Neural-network predictions for real and hypothetical materials

1. orthorhombic AlGa2P3 [Amm2], Al_Ga defect, in the growth that favours it most: ML-r2SCAN with HSE06 band edges (remark: further charges may be stable) defect formation energy with E_F halfway between the VBM and CBM -0.02 eV
2. trigonal HoK3Sb2 [P-3m1], Ho_i defect, in the growth that favours it most: ML-r2SCAN with HSE06 band edges (remark: further charges may be stable) defect formation energy with E_F halfway between the VBM and CBM 1.51 eV
3. cubic AsIn4P3 [P-43m], Se_P defect, in the growth that favours it most: ML-r2SCAN+rVV10 with HSE06 band edges (remark: further charges may be stable) defect formation energy with E_F halfway between the VBM and CBM -0.20 eV
4. cubic InP [F-43m], B_In defect: an ML model of the study of a defect (r2SCAN, against HSE06's band edges) (remark: further charges may be stable) mid-gap defect formation energy in the most favourable chemical-potential limit 1.75 eV
5. monoclinic DyMg2NbO6 [P21/c], V_O defect, in the growth that favours it most: ML-r2SCAN with HSE06 band edges (remark: further charges may be stable) defect formation energy with E_F halfway between the VBM and CBM -0.33 eV
6. tetragonal O25Ta9V [I-4], F_O defect, in the growth that favours it most: ML-r2SCAN with HSE06 band edges (remark: further charges may be stable) defect formation energy with E_F halfway between the VBM and CBM -0.87 eV
7. tetragonal Ag2BeS4Sn [I-4], Ag_Sn defect, in the growth that favours it most: ML-r2SCAN with HSE06 band edges (remark: further charges may be stable) defect formation energy with E_F halfway between the VBM and CBM 1.84 eV
8. orthorhombic BaO4Tm2 [Cmcm], Mg_Tm defect: an ML model of the study of a defect (r2SCAN, against HSE06's band edges) (remark: further charges may be stable) mid-gap defect formation energy in the most favourable chemical-potential limit 0.43 eV
9. orthorhombic NbO4Sb [Pna21], Te_Sb defect, in the growth that favours it most: ML-r2SCAN with HSE06 band edges (remark: further charges may be stable) defect formation energy with E_F halfway between the VBM and CBM 0.23 eV
10. tetragonal Ag3As4Cd4CuMn4S16 [I-4], Sr_Mn defect, in the growth that favours it most: ML-r2SCAN with HSE06 band edges (remark: further charges may be stable) defect formation energy with E_F halfway between the VBM and CBM 1.13 eV
11. monoclinic CsO12P4Tb [P21], Cu_i defect: an ML model of the study of a defect (r2SCAN, against HSE06's band edges) (remark: further charges may be stable) mid-gap defect formation energy in the most favourable chemical-potential limit 1.93 eV
12. monoclinic AsNbO3 [C2/c], Cs_i defect: an ML model of the study of a defect (r2SCAN, against HSE06's band edges) (remark: further charges may be stable) mid-gap defect formation energy in the most favourable chemical-potential limit 4.24 eV
13. tetragonal InP2Y [I-42d], Ge_P defect: an ML model of the study of a defect (r2SCAN+rVV10, against HSE06's band edges) (remark: further charges may be stable) mid-gap defect formation energy in the most favourable chemical-potential limit 1.29 eV
14. monoclinic Ca2O4Si [P21/c], Fe_i defect, in the growth that favours it most: ML-r2SCAN with HSE06 band edges (remark: further charges may be stable) defect formation energy with E_F halfway between the VBM and CBM 3.15 eV
15. rhombohedral NdS2Tl [R-3m], Tb_Nd defect, in the growth that favours it most: ML-r2SCAN+rVV10 with HSE06 band edges (remark: further charges may be stable) defect formation energy with E_F halfway between the VBM and CBM -0.02 eV
16. trigonal BiBr3Se4W2 [P312], As_Se defect: an ML model of the study of a defect (r2SCAN+rVV10, against HSE06's band edges) (remark: further charges may be stable) mid-gap defect formation energy in the most favourable chemical-potential limit 0.38 eV
17. tetragonal LiMgP [P4/nmm], O_P defect, in the growth that favours it most: ML-r2SCAN with HSE06 band edges (remark: further charges may be stable) defect formation energy with E_F halfway between the VBM and CBM 1.49 eV
18. CuSeF6 [P-1], interstitial Se, in the growth that favours it most: ML-r2SCAN+rVV10 with HSE06 band edges (remark: further charges may be stable) defect formation energy with E_F halfway between the VBM and CBM 2.41 eV
19. monoclinic Bi2O5Sr2 [P21/c], V_Bi defect, in the growth that favours it most: ML-r2SCAN with HSE06 band edges (remark: further charges may be stable) defect formation energy with E_F halfway between the VBM and CBM 1.97 eV
20. orthorhombic AsTeY [Pnma], C_As defect, in the growth that favours it most: ML-r2SCAN with HSE06 band edges (remark: further charges may be stable) defect formation energy with E_F halfway between the VBM and CBM 3.42 eV
21. tetragonal BaO3Ti [P4mm], S_O defect: an ML model of the study of a defect (r2SCAN, against HSE06's band edges) (remark: further charges may be stable) mid-gap defect formation energy in the most favourable chemical-potential limit 1.98 eV
22. SrSc2TiS6 [P-31m], Ti on Sr's site, in the growth that favours it most: ML-r2SCAN+rVV10 with HSE06 band edges (remark: further charges may be stable) defect formation energy with E_F halfway between the VBM and CBM 0.31 eV
23. rhombohedral IMg2Sb [R-3m], H_i defect: an ML model of the study of a defect (r2SCAN+rVV10, against HSE06's band edges) (remark: further charges may be stable) mid-gap defect formation energy in the most favourable chemical-potential limit 1.40 eV
24. trigonal BaMgO2 [P3121], Na_i defect: an ML model of the study of a defect (r2SCAN, against HSE06's band edges) (remark: further charges may be stable) mid-gap defect formation energy in the most favourable chemical-potential limit 0.04 eV
25. orthorhombic LaO3Sb [Pnma], F_O defect: an ML model of the study of a defect (r2SCAN, against HSE06's band edges, with one trapped carrier's self-interaction removed) (remark: further charges may be stable) mid-gap defect formation energy in the most favourable chemical-potential limit 0.75 eV
26. tetragonal Ga2SSi [I-42d], Mg_Ga defect: an ML model of the study of a defect (r2SCAN, against HSE06's band edges) (remark: further charges may be stable) mid-gap defect formation energy in the most favourable chemical-potential limit 1.82 eV
27. orthorhombic Ba3Bi3Sc [Cmce], Cu_Sc defect: an ML model of the study of a defect (r2SCAN+rVV10, against HSE06's band edges, with one trapped carrier's self-interaction removed) (remark: further charges may be stable) mid-gap defect formation energy in the most favourable chemical-potential limit 1.19 eV
28. tetragonal Cd2Co2F2O6Sn [I41/amd], V_Cd defect, in the growth that favours it most: ML-r2SCAN with HSE06 band edges (remark: further charges may be stable) defect formation energy with E_F halfway between the VBM and CBM 2.74 eV
29. tetragonal FeGa3 [P42/mnm], V_Fe defect, in the growth that favours it most: ML-r2SCAN with HSE06 band edges (remark: further charges may be stable) defect formation energy with E_F halfway between the VBM and CBM 1.45 eV
30. tetragonal CaO8PbW2 [I-4], H_i defect, in the growth that favours it most: ML-r2SCAN with HSE06 band edges (remark: further charges may be stable) defect formation energy with E_F halfway between the VBM and CBM 1.00 eV
31. orthorhombic GaO3Sc [Pnma], Sc_Ga defect, in the growth that favours it most: ML-r2SCAN with HSE06 band edges (remark: further charges may be stable) defect formation energy with E_F halfway between the VBM and CBM 0.45 eV
32. CuZn2AlTe4 [I-42m], Cl on Te's site, in the growth that favours it most: ML-r2SCAN+rVV10 with HSE06 band edges (remark: further charges may be stable) defect formation energy with E_F halfway between the VBM and CBM 1.81 eV